Machine-learning estimates, not calculations

With ML-predicted HSE06 hybrid DFT, we obtain for Li on Zn's site next to Sc on Zn's site in InGaZnO4 in P2/m (an ordered alloy) a complex binding energy (energy released on pairing) for E_F at the CBM of 0.49 eV.

With ML-HSE06 hybrid DFT, we obtain for the complex formed by calcium replacing gallium and selenium replacing nitrogen in GaN (gallium nitride) a complex binding energy (energy released on pairing) for E_F at midgap of 0.4 eV.

Calculations on the complex formed by iron replacing silicon and interstitial manganese in tetragonal HfSiO4 (hafnium silicate) in I4_1/amd with estimated HSE06 hybrid DFT yield a complex binding energy (energy released on pairing) for neutral pair from neutral constituents of 4.31 eV.

With surrogate HSE06 hybrid DFT, we obtain for the complex formed by hafnium replacing aluminum and tin replacing aluminum in AlN (aluminum nitride) a complex binding energy (energy released on pairing) for Hf_Al^-1 + Sn_Al^-1 → (Hf_Al-Sn_Al)^-2 of 1.27 eV.

Calculations on the complex formed by bromine replacing nitrogen and antimony replacing boron in hexagonal boron nitride with ML-HSE06 hybrid DFT yield a complex binding energy (energy released on pairing) for E_F at the CBM of 2.54 eV.

With surrogate HSE06 hybrid DFT, we obtain for Cl on C's site next to S on C's site in C in Fd-3m a complex binding energy (energy released on pairing) for neutral pair from neutral constituents of 4.03 eV.

With ML-predicted HSE06 hybrid DFT, we obtain for the complex formed by tantalum replacing aluminum and tantalum replacing aluminum in AlAs (aluminum arsenide) a complex binding energy (energy released on pairing) for E_F at midgap of 0.13 eV.

With surrogate HSE06 hybrid DFT, we obtain for the complex formed by a silicon antisite on the carbon site and a carbon vacancy defect in 4H-silicon carbide a complex binding energy (energy released on pairing) for Si_C^0 + Vac_C^-1 → (Si_C-Vac_C)^-1 of 1.37 eV.

With surrogate HSE06 hybrid DFT, we obtain for the complex formed by gallium replacing silicon and tin replacing silicon in β-silicon nitride (remark: shallow levels aren't counted) a trap level E_t − E_v (−1/0) of 0.64 eV.

Calculations on N on Si's site next to Pd on Si's site in diamond cubic Si in Fd-3m with surrogate HSE06 hybrid DFT (remark: shallow levels aren't counted) yield a trap level E_t − E_v (−1/0) of 0.62 eV.

Calculations on Li on In's site next to W on In's site in bixbyite In2O3 in Ia-3 with surrogate HSE06 hybrid DFT yield a complex binding energy (energy released on pairing) for Li_In^-1 + W_In^+3 → (Li_In-W_In)^+2 of 1.69 eV.

With ML-HSE06 hybrid DFT, we obtain for Se_i diffusion in cubic CaF2 (calcium fluoride) in Fm-3m (fluorite-type, q = -2) a migration barrier of 0.96 eV.

With surrogate HSE06 hybrid DFT, we obtain for the complex formed by carbon replacing oxygen and fluorine replacing oxygen in rhombohedral lanthanum aluminate in R-3c (remark: shallow levels aren't counted) a trap level E_t − E_v (−1/0) of 3.2 eV.

With surrogate HSE06 hybrid DFT, we obtain for the complex formed by iron replacing hafnium and an oxygen vacancy defect in monoclinic hafnium oxide in P2_1/c (remark: shallow levels aren't counted) a trap level E_t − E_v (−2/−1) of 4.64 eV.

With ML-predicted HSE06 hybrid DFT, we obtain for the complex formed by lithium replacing magnesium and yttrium replacing magnesium in MgO (magnesium oxide) (remark: shallow levels aren't counted) a trap level E_t − E_v (0/+1) of 0.05 eV.

Calculations on F on O's site next to interstitial Li in beta-Ga2O3 in C2/m with estimated HSE06 hybrid DFT yield a complex binding energy (energy released on pairing) for neutral pair from neutral constituents of -0.39 eV.

Calculations on the complex formed by beryllium replacing aluminum and interstitial nickel in theta-alumina with ML-predicted HSE06 hybrid DFT yield a complex binding energy (energy released on pairing) for Be_Al^0 + Ni_i^+2 → (Be_Al-Ni_i)^+2 of 1.7 eV.

With estimated r2SCAN meta-GGA, we obtain for migration of the Na_Mo–Vac_Mo pair in Mo (molybdenum) a migration barrier of 1.59 eV.

Calculations on the complex formed by silicon replacing oxygen and tin replacing titanium in anatase titanium dioxide with ML-predicted HSE06 hybrid DFT yield a complex binding energy (energy released on pairing) for Fermi level at the host's own trapped hole's level of 0.2 eV.

With ML-HSE06 hybrid DFT, we obtain for the complex formed by carbon replacing arsenic and indium replacing gallium in GaAs (gallium arsenide) a complex binding energy (energy released on pairing) for E_F at the CBM of 0.07 eV.

Calculations on the complex formed by beryllium replacing tin and gallium replacing tin in rutile tin dioxide with surrogate HSE06 hybrid DFT yield a complex binding energy (energy released on pairing) for Be_Sn^-1 + Ga_Sn^-1 → (Be_Sn-Ga_Sn)^-2 of 0.02 eV.

With estimated HSE06 hybrid DFT, we obtain for the complex formed by lithium replacing strontium and interstitial hydrogen in tetragonal strontium titanate in I4/mcm a complex binding energy (energy released on pairing) for Li_Sr^-1 + H_i^+1 → (Li_Sr-H_i)^0 of 0.43 eV.

Calculations on the complex formed by molybdenum replacing germanium and nitrogen replacing oxygen in alpha-quartz germanium dioxide with ML-estimated HSE06 hybrid DFT yield a complex binding energy (energy released on pairing) for Mo_Ge^+1 + N_O^0 → (Mo_Ge-N_O)^+1 of 2.19 eV.

Calculations on W on Zr's site next to Zn on Zr's site in monoclinic ZrO2 in P21/c with ML-HSE06 hybrid DFT (remark: shallow levels aren't counted) yield a trap level E_t − E_v (−3/−2) of 5.15 eV.